PtSnO4(CO2) (Pmn21) by ML-hybrid DFT (HSE06) → predicted Eg 2.4 eV
C17H20BiNV (P-1) by ML-hybrid DFT (HSE06) → predicted Eg 3.1 eV
MgMnSnF6 (P312) by ML-hybrid DFT (HSE06) → predicted Eg 4.7 eV
CsAlTe2 (I4/mcm) by ML-hybrid DFT (HSE06) → predicted Eg 2.6 eV
Ba2AgBi (Cmcm) by ML-hybrid DFT (HSE06) → predicted Eg 0.0 eV
TaSi4N7 (P63mc) by ML-HSEsol → predicted Eg 2.8 eV
Cs3KRb4LiAg3Sb4 (Fd-3) by ML-hybrid DFT (HSE06) → predicted Eg 1.8 eV
LiMgTcZn3 (P63mc) by ML-hybrid DFT (HSE06) → predicted Eg 0.0 eV
Hf11ThN16 (P-4) by ML-GW (G0W0@HSE06) → predicted Eg 2.0 eV
SnSr4O5 (C2/m) by ML-DD-r2SCANH with spin-orbit coupling → predicted Eg 3.6 eV
SrTh(PO4)2 (C2/c) by an ML model of an optimally tuned hybrid with spin-orbit coupling → predicted Eg 8.8 eV
ReGa2Ge (P42/mnm) by ML-hybrid DFT (HSE06) → predicted Eg 0.8 eV